Surrogate-model predictions

compound & theory & remark & interface separation energy [J/m^2] \\
\hline
Fm-3m ThP(100) on Pm-3m ScAl3(100) & ML-predicted r2SCAN+rVV10 & - & 2.02 \\
Fm-3m Cu(111) on Pm-3n V3Ge(111) & ML-predicted r2SCAN+rVV10 & - & 3.36 \\
R-3m CsICl2(10-11) on P3221 SiO2(10-10) & ML-predicted r2SCAN+rVV10 & - & 1.15 \\
Pm-3m ScPt(110) on P63/mmc WS2(0001) & ML-predicted r2SCAN+rVV10 & this method failed a lab check: work of separation & 0.88 \\
Pnma PdSi(111) on Pm-3m MgAg(110) & ML-predicted r2SCAN+rVV10 & - & 2.16 \\
tetragonal NiF₂(110) with a cubic TiIr₃(110) overlayer & ML-predicted r2SCAN+rVV10 & this method failed a lab check: work of separation & 1.36 \\
orthorhombic ZnSiN₂(010) with a tetragonal NbP(001) overlayer & ML-predicted r2SCAN+rVV10 & this method failed a lab check: work of separation & 3.21 \\
fluorite-type NiSi₂(111) with a fcc Rh(111) overlayer & ML-predicted r2SCAN+rVV10 & - & 4.48 \\
Fm-3m Al(110) on Fm-3m Ir2P(100) & ML-predicted r2SCAN+rVV10 & - & 5.68 \\
L12 Ni₃Si(100) with an orthorhombic Pd₇Se₄(010) overlayer & ML-predicted r2SCAN+rVV10 & - & 3.21 \\
tetragonal Ba₃SiO₅(112) with a pyrochlore Gd₂Sn₂O₇(110) overlayer & ML-predicted r2SCAN+rVV10 & - & 0.94 \\
cubic GaAs(111)A with a cubic HfRu(111) overlayer & ML-predicted r2SCAN+rVV10 & this method failed a lab check: work of separation & 3.34 \\
F-43m AlAs(100) on P-3m1 Pr2O2S(01-11) & ML-predicted r2SCAN+rVV10 & - & 1.03 \\
AuCu3-type TmIn₃(100) with a hexagonal Be(0001) overlayer & ML-predicted r2SCAN+rVV10 & - & 2.17 \\
orthorhombic BaAg₂(112) with a fluorite-type PtIn₂(110) overlayer & ML-predicted r2SCAN+rVV10 & - & 1.6 \\
rutile RuO₂(110) with a CaCu5-type YCo₅(11-21) overlayer & ML-predicted r2SCAN+rVV10 & - & 3.35 \\